Estimates for ideal, clean interfaces

crystal, theory, remark, result
Sc3InN(100) [Pm-3m]/ScAuSn(100) [F-43m], ML-estimated r²SCAN+rVV10, this method failed a lab check: work of separation, work of separation (WoS) 2.38 J/m2
Pm-3m NdCd(111) on Pnma YFeO3(110), ML-estimated r²SCAN+rVV10, this method failed a lab check: work of separation, work of separation (WoS) 2.6 J/m2
P63/mcm Y5Si3(0001) on P63/mmc Zr(0001), ML-estimated r²SCAN+rVV10, -, work of separation (WoS) 2.86 J/m2
Cd2GeAs4(100) [Pnma]/Ba2PbO4(112) [I4/mmm], ML-estimated r²SCAN+rVV10, -, work of separation (WoS) 1.35 J/m2
Pm-3m Ti3InN(110) on P-3m1 BaMg2Sb2(0001), ML-estimated r²SCAN+rVV10, this method failed a lab check: work of separation, work of separation (WoS) 2.17 J/m2
Pm-3m FeCo(110) on Pnnm CrB4(001), ML-estimated r²SCAN+rVV10, -, work of separation (WoS) 4.88 J/m2
Ba2CaWO6(110) [I4/m]/Bi2TeO6(110) [Cmce], ML-estimated r²SCAN+rVV10, -, work of separation (WoS) 1.35 J/m2
Ni3Si(100) [Pm-3m]/Sr3SiO(010) [Pnma], ML-estimated r²SCAN+rVV10, this method failed a lab check: work of separation, work of separation (WoS) 1.64 J/m2
SiC(110) [F-43m]/NiO(100) [Fm-3m], ML-estimated r²SCAN+rVV10, -, work of separation (WoS) 2.32 J/m2
interface between Pt3Sn(111) and NbB(010), ML-estimated r²SCAN+rVV10, "this method has passed no lab check, and failed one on pairs that react", interfacial cleavage energy 4.24 J/m2
interface between Pd(111) and Ti-ended Ti5Si3(0001), ML-estimated r²SCAN+rVV10, "this method has passed no lab check, and failed one on pairs that react", interfacial cleavage energy 4.66 J/m2
HfN(100) [Fm-3m]/ZnSiN2(010) [Pna2_1], ML-estimated r²SCAN+rVV10, this method failed a lab check: work of separation, work of separation (WoS) 2.03 J/m2
P4/mmm FePd(101) on R-3m AgScO2(01-12), ML-estimated r²SCAN+rVV10, this method failed a lab check: work of separation, work of separation (WoS) 1.43 J/m2
SrY2O4(001) [Pnma]/Tl2PtCl6(110) [Fm-3m], ML-estimated r²SCAN+rVV10, -, work of separation (WoS) 0.66 J/m2
I4/m CsAgO(101) on Fddd Ag2SO4(001), ML-estimated r²SCAN+rVV10, -, work of separation (WoS) 0.52 J/m2
GeTe(111) [Fm-3m]/Bi2GeTe4(0001) [R-3m], ML-estimated r²SCAN+rVV10, -, work of separation (WoS) 0.44 J/m2
Pm-3m HfRu(100) on Fm-3m KI(100), ML-estimated r²SCAN+rVV10, this method failed a lab check: work of separation, work of separation (WoS) 0.87 J/m2
interface between Ca(111) and CaO(001), ML-estimated r²SCAN+rVV10, this method failed a lab check: a work of adhesion's change between two substrates, interfacial cleavage energy 0.58 J/m2
Fm-3m KBr(100) on Fd-3m Lu2Ti2O7(100), ML-estimated r²SCAN+rVV10, -, work of separation (WoS) 0.5 J/m2
LaSb(100) [Fm-3m]/Ti2AlC(0001) [P6_3/mmc], ML-estimated r²SCAN+rVV10, -, work of separation (WoS) 2.38 J/m2
Ga2O3(01-12) [R-3c]/NiSi3P4(100) [I-42m], ML-estimated r²SCAN+rVV10, -, work of separation (WoS) 1.11 J/m2
WSi2(101) [I4/mmm]/Ni3Sn4(100) [C2/m], ML-estimated r²SCAN+rVV10, -, work of separation (WoS) 2.76 J/m2
Al4CO4(110) [Cmc2_1]/CaI2(0001) [P-3m1], ML-estimated r²SCAN+rVV10, -, work of separation (WoS) 0.17 J/m2
interface between La(001) and VC(110), ML-estimated r²SCAN+rVV10, "this method has passed no lab check, and failed one on pairs that react", interfacial cleavage energy 3.63 J/m2